| Compound | Space group | System | Method | Result |
|---|---|---|---|---|
| SrLa₄Gd₆O₁₆ | Pm | - | ML-DFT (r2SCAN) | electronic permittivity by r2SCAN 4.27 |
| MgBe₆C₂N₂(110) surface | I4/mmm | from the bulk band edges | ML-DFT (r2SCAN) | ionization energy 3.98 eV |